Machine-learning estimates, not calculations

Ir(111) on Ta3N5(011) (pseudobrookite structure) / ML-estimated r²SCAN+rVV10 (remark: this method failed its lab check) / work of separation W_sep 1.92 J m-2
Fm-3m Rb2TeCl6(100) on Fm-3m KI(100) / ML-estimated r²SCAN+rVV10 / work of separation W_sep 0.16 J m-2
titanium disilicide (111) [Fddd] on an AgCd2GaS4(100) [Pmn2_1] substrate / ML-estimated r²SCAN+rVV10 (remark: this method failed a lab check: work of separation) / work of separation W_sep 1.02 J m-2
Nb5Ge3(110) [I4/mcm] on a molybdenum monocarbide (10-10) [P-6m2] substrate / ML-estimated r²SCAN+rVV10 / work of separation W_sep 4.66 J m-2
silver subfluoride (01-11) [P-3m1] on a Hf2Te(001) [C2/m] substrate / ML-estimated r²SCAN+rVV10 / work of separation W_sep 1.56 J m-2
zirconium diboride (10-11) [P6/mmm] on a potassium oxide (111) [Fm-3m] substrate / ML-estimated r²SCAN+rVV10 (remark: this method failed a lab check: work of separation) / work of separation W_sep 0.56 J m-2
Y2BiO2(001) [I4/mmm] on a silver(111) [Fm-3m] substrate / ML-estimated r²SCAN+rVV10 / work of separation W_sep 2.39 J m-2
P63mc ZnS(0001)B on P-6m2 GaSe(0001) / ML-estimated r²SCAN+rVV10 / work of separation W_sep 0.23 J m-2
Fm-3m Cu(111) on R-3m KYS2(0001) / ML-estimated r²SCAN+rVV10 (remark: this method failed a lab check: work of separation) / work of separation W_sep 0.34 J m-2
YPt3(111) [Pm-3m] on a cadmium diphosphide (110) [Pna2_1] substrate / ML-estimated r²SCAN+rVV10 (remark: this method failed a lab check: work of separation) / work of separation W_sep 1.89 J m-2
rhodium(111) [Fm-3m] on a gold(110) [Fm-3m] substrate / ML-estimated r²SCAN+rVV10 / work of separation W_sep 2.93 J m-2
copper gallium sulfide (101) [I-42d] on a silicon(110) [Fd-3m] substrate / ML-estimated r²SCAN+rVV10 / work of separation W_sep 1.54 J m-2
lithium(111) [Im-3m] on a SrMg(111) [Pm-3m] substrate / ML-estimated r²SCAN+rVV10 / work of separation W_sep 1.1 J m-2
Pm-3m Sr3SnO(100) on Fm-3m Au(111) / ML-estimated r²SCAN+rVV10 / work of separation W_sep 2.06 J m-2
TaRu(101) [P4/mmm] on a barium telluride (100) [Fm-3m] substrate / ML-estimated r²SCAN+rVV10 (remark: this method failed a lab check: work of separation) / work of separation W_sep 1.1 J m-2
uranium trioxide (110) [Pm-3m] on a tin(IV) fluoride (001) [I4/mmm] substrate / ML-estimated r²SCAN+rVV10 / work of separation W_sep 0.27 J m-2
actinium dihydride (111) [Fm-3m] on a CoGa(110) [Pm-3m] substrate / ML-estimated r²SCAN+rVV10 / work of separation W_sep 1.9 J m-2
Pnma NiGe(101) on I41/amd BaCu2O2(101) / ML-estimated r²SCAN+rVV10 (remark: this method failed a lab check: work of separation) / work of separation W_sep 1.04 J m-2
Im-3m Mo(100) on Pbam Ti9Se2(100) / ML-estimated r²SCAN+rVV10 / work of separation W_sep 5.31 J m-2
niobium-tin(111) [Pm-3n] on an yttrium oxyfluoride (0001) [R-3m] substrate / ML-estimated r²SCAN+rVV10 (remark: this method failed a lab check: work of separation) / work of separation W_sep 0.84 J m-2
potassium telluride (110) [Fm-3m] on a strontium hafnate (001) [Pnma] substrate / ML-estimated r²SCAN+rVV10 / work of separation W_sep 0.77 J m-2
InGaSb2(100) [P-4m2] [zincblende (110)] on a molybdenum ditelluride (0001) [P6_3/mmc] substrate / ML-estimated r²SCAN+rVV10 / work of separation W_sep 0.26 J m-2
Pmmn Cu3Ge(001) on Fm-3m Ni(111) / ML-estimated r²SCAN+rVV10 / work of separation W_sep 3.27 J m-2
tantalum disilicide (0001) [P6_422] on a titanium aluminide (001) [P4/mmm] substrate / ML-estimated r²SCAN+rVV10 / work of separation W_sep 4.93 J m-2
scandium monosilicide (111) [Cmcm] on a hafnium trisulfide (001) [P2_1/m] substrate / ML-estimated r²SCAN+rVV10 (remark: this method failed a lab check: work of separation) / work of separation W_sep 0.99 J m-2
zirconium monosilicide (001) [Cmcm] on an Ag2ZnSiO4(010) [Pc] substrate / ML-estimated r²SCAN+rVV10 (remark: this method failed a lab check: work of separation) / work of separation W_sep 2.17 J m-2
molybdenum dioxide (010) [P2_1/c] on a titanium monoselenide (10-10) [P6_3/mmc] substrate / ML-estimated r²SCAN+rVV10 / work of separation W_sep 1.68 J m-2
barium orthostannate (001) [I4/mmm] on a copper aluminum oxide (01-12) [R-3m] substrate / ML-estimated r²SCAN+rVV10 / work of separation W_sep 0.83 J m-2
niobium-tin(111) [Pm-3n] on a lanthanum(0001) [P6_3/mmc] substrate / ML-estimated r²SCAN+rVV10 / work of separation W_sep 2.7 J m-2
Pm-3m LaZn(100) on Pmn21 Cu2MgSiS4(010) / ML-estimated r²SCAN+rVV10 (remark: this method failed a lab check: work of separation) / work of separation W_sep 1.52 J m-2
PrCd(111) [Pm-3m] on a strontium titanate (100) [Pm-3m] substrate / ML-estimated r²SCAN+rVV10 (remark: this method failed a lab check: work of separation) / work of separation W_sep 2.17 J m-2
RbSmO2(0001) [R-3m] on a potassium aurate (011) [Pmmm] substrate / ML-estimated r²SCAN+rVV10 / work of separation W_sep 0.43 J m-2